P-62m CaAgP(10-10) on Fm-3m SrO(100) by ML-r²SCAN+rVV10 with HSE06 band edges => VBO (CaAgP − SrO) 3.32 eV
tetragonal HfO₂(001)/Ba₃In₂O₆(001) by ML-r²SCAN+rVV10 with HSE06 band edges => VBO (HfO₂ − Ba₃In₂O₆) -1.38 eV
Th₃N₄(0001)/Sb₂Se₃(100) by ML-r²SCAN+rVV10 with HSE06 band edges => VBO (Th₃N₄ − Sb₂Se₃) 0.25 eV
Bi₂Te₃(0001)/orthorhombic BaTiO₃(100), coincidence cell 2 by ML-r²SCAN+rVV10 with HSE06 band edges => VBO (Bi₂Te₃ − BaTiO₃) 1.76 eV
BaF₂(110)/ScAl₃C₃(0001) by ML-r²SCAN+rVV10 with HSE06 band edges => VBO (BaF₂ − ScAl₃C₃) -6.88 eV
KDyS₂(0001)/ZrGeO₄(112) by ML-r²SCAN+rVV10 with HSE06 band edges (remark: 4f levels left out) => VBO (KDyS₂ − ZrGeO₄) 4.61 eV
ZnSiAs₂(110)/Mg₂Sn(110) by ML-r²SCAN+rVV10 with HSE06 band edges => VBO (ZnSiAs₂ − Mg₂Sn) -0.68 eV
ZnAs(001)/tetragonal BaTiO₃(110) by ML-r²SCAN+rVV10 with HSE06 band edges => VBO (ZnAs − BaTiO₃) 2.98 eV
ZrSiO₄(100)/PbTe(100) by ML-r²SCAN+rVV10 with HSE06 band edges => VBO (ZrSiO₄ − PbTe) -4.04 eV
tetragonal GeO₂(100)/CdP₂(110), coincidence cell 2 by ML-r²SCAN+rVV10 with HSE06 band edges => VBO (GeO₂ − CdP₂) -3.14 eV
rhombohedral Ga₂O₃(0001)/CsS(010) by ML-r²SCAN+rVV10 with HSE06 band edges => VBO (Ga₂O₃ − CsS) -2.93 eV
Ge₂As₂Te₅(0001)/FeSi(110) by ML-r²SCAN+rVV10 with HSE06 band edges => VBO (Ge₂As₂Te₅ − FeSi) 0.41 eV
BiO₂(100)/AlGaN₂(100) [wurtzite (11-20)] by ML-r²SCAN+rVV10 with HSE06 band edges => VBO (BiO₂ − AlGaN₂) -0.86 eV
CuPN₂(101)/ZnSb₂O₆(100) by ML-r²SCAN+rVV10 with HSE06 band edges => VBO (CuPN₂ − ZnSb₂O₆) 1.89 eV
R-3m BaTiF6(11-20) on P-3m1 SrMg2Bi2(10-11) by ML-r²SCAN+rVV10 with HSE06 band edges => VBO (BaTiF₆ − SrMg₂Bi₂) -6.68 eV
Fm-3m K2SnCl6(100) on P-3m1 Hf2N2S(0001) by ML-r²SCAN+rVV10 with HSE06 band edges => VBO (K₂SnCl₆ − Hf₂N₂S) -2.40 eV
MoSe₂(0001)/Y₂Ge₂O₇(100) by ML-r²SCAN+rVV10 with HSE06 band edges => VBO (MoSe₂ − Y₂Ge₂O₇) 3.64 eV
MgSb₂O₆(100)/ZnGeO₃(0001) by ML-r²SCAN+rVV10 with HSE06 band edges => VBO (MgSb₂O₆ − ZnGeO₃) -2.18 eV
InP(100)/P(010) by ML-r²SCAN+rVV10 with HSE06 band edges => VBO (InP − P) -0.39 eV
Sr₂PdO₃(001)/rhombohedral LaAlO₃(101̄4) by ML-r²SCAN+rVV10 with HSE06 band edges => VBO (Sr₂PdO₃ − LaAlO₃) 2.20 eV
I4/mmm BaO2(001) on Immm Rb2PtS2(001) by ML-r²SCAN+rVV10 with HSE06 band edges => VBO (BaO₂ − Rb₂PtS₂) -2.38 eV
rhombohedral Al₂O₃(0001)/La₂GeI₂(0001) by ML-r²SCAN+rVV10 with HSE06 band edges => VBO (Al₂O₃ − La₂GeI₂) -2.08 eV
BaZrO₃(110)/HfS₃(001) by ML-r²SCAN+rVV10 with HSE06 band edges => VBO (BaZrO₃ − HfS₃) -0.34 eV
K₂PtCl₆(100)/LiO(101̄0), coincidence cell 3 by ML-r²SCAN+rVV10 with HSE06 band edges => VBO (K₂PtCl₆ − LiO) -1.27 eV